Machine-learning estimates, not calculations

formula	symmetry	system	theory	result
InGaZnO4	P2/m	Be on Zn's site next to a vacancy of Ga, an ordered alloy	estimated HSE06	binding energy of the complex formed via Be_Zn(+1) + v_Ga(0) → Be_Zn–v_Ga(+1) 0.73 eV
wurtzite GaN	P63mc	Si_Ga substitutional defect as a nearest neighbour of a vacancy left by a missing Ga atom	ML-predicted HSE06	fixed-charge binding energy for Si_Ga(+1) + v_Ga(0) → Si_Ga–v_Ga(+1) 0.42 eV
zinc-blende GaP	F-43m	Sc occupying one Ga site immediately neighbouring Sc on the Ga sublattice	ML-HSE06	binding energy for all-neutral constituents 0.02 eV
ZrSiO4	I41/amd	vacant O site beside Sc substituting for Si	surrogate HSE06	binding energy (positive if they attract) (Fermi level at mid-gap) 1.69 eV
h-BN	-	1NN complex of Al at a site normally held by B with O at a site normally held by N	estimated HSE06	association energy for Al_B(0) + O_N(+1) → Al_B–O_N(+1) 1.15 eV
quartz-type GeO2	-	nearest-neighbor pair of substitutional Zr on the Ge sublattice and Mn on the Ge site	surrogate HSE06	energy gain upon Mn_Ge(0) + Zr_Ge(0) → Mn_Ge–Zr_Ge(0) 0.22 eV
SiGe, ordered as zinc blende (the real alloy is random)	-	complex of Se in place of one Si atom and an extra, interstitial Li atom	estimated HSE06	binding energy of the pair in charge state +3 -0.61 eV
α-Al2O3	R-3c	Cl interstitial and Zr at a site normally held by Al on neighbouring sites	ML-estimated HSE06	binding energy for Zr_Al(+1) + Cl_i(+1) → Zr_Al–Cl_i(+2) 0.08 eV
monoclinic HfO2	P21/c	first-neighbour pair formed by an interstitial C atom and a single H interstitial	ML-estimated HSE06	neutral-state association energy 3.05 eV
zinc-blende GaAs	-	Al_Ga-Si_Ga pair	ML-HSE06	binding energy (positive if they attract) (between neutral defects) -0.02 eV
diamond-cubic germanium	-	substitutional Au adjacent to substitutional vanadium	ML-HSE	binding energy E_b (Au_Ge⁻¹ + vanadium_Ge⁻¹ ⇌ (Au_Ge-vanadium_Ge)⁻², positive if bound) 0.78 eV
wurtzite ZnO	-	first-neighbour pair formed by the Be interstitial and an interstitial Zn atom	ML-predicted HSE06	binding energy (positive if they attract) (Be_i(+2) + Zn_i(+2) + 2 e⁻ → Be_i–Zn_i(+2)) -0.55 eV
4H-SiC	-	Sc in place of one C atom beside a F atom occupying a C site	ML-estimated HSE06	binding energy in the neutral charge state 3.26 eV
monoclinic ZrO2	-	complex of substitutional Ga on the Zr site and Te at a site normally held by O at nearest-neighbour separation	ML-predicted HSE06	binding energy of the complex formed via Ga_Zr(+1) + Te_O(+6) → Ga_Zr–Te_O(+7) 2.48 eV
α-quartz SiO2	-	interstitial potassium beside a beryllium atom occupying a silicon site	surrogate HSE06	binding energy with the Fermi level at the conduction band's bottom 0.43 eV
beta-Ga2O3	-	I on O's site next to interstitial Be	ML-HSE06	Fermi-level-dependent binding energy at the host's own trapped hole's level -1.29 eV
silicon	-	nearest-neighbor pair of palladium replacing a silicon atom and a Bi_Si substitution	surrogate HSE06	stabilization energy of the pair in Bi_Si(0) + Pd_Si(-1) → Bi_Si–Pd_Si(-1) 0.79 eV
w-AlN	-	Li_i-N_i pair	estimated HSE06	binding energy when E_F lies at mid-gap 1.37 eV
rutile SnO2	P42/mnm	Be_Sn-Cl_O complex	ML-predicted HSE06	binding energy of the complex formed via Be_Sn(0) + Cl_O(+1) → Be_Sn–Cl_O(+1) 1.8 eV
bulk 2H-MoS2	-	nearest-neighbour configuration of the I-on-S substitution and one Hf atom in place of a host Mo atom	surrogate HSE06	binding energy (positive if they attract) (Hf_Mo(-2) + I_S(+1) → Hf_Mo–I_S(-1)) 1.09 eV
ZnTe	F-43m	B on Zn's site next to Zr on Zn's site	surrogate HSE06	binding energy (positive if they attract) (B_Zn(+1) + Zr_Zn(0) → B_Zn–Zr_Zn(+1)) 0.33 eV
diamond (C)	-	complex of Si replacing a C atom and a K atom at an interstitial site	estimated HSE06	binding energy of the -1 complex -0.11 eV
α-CaF2	-	nearest-neighbor pair of a Li atom at an interstitial site and interstitial Co	ML-estimated HSE06	binding energy (attraction positive) for Co_i(0) + Li_i(+1) → Co_i–Li_i(+1) 0.26 eV
HfZrO4	Pc	complex of substitutional lanthanum on the zirconium sublattice and sulfur replacing an oxygen atom, an ordered alloy	ML-predicted HSE06	binding energy, neutral complex from neutral partners 1.36 eV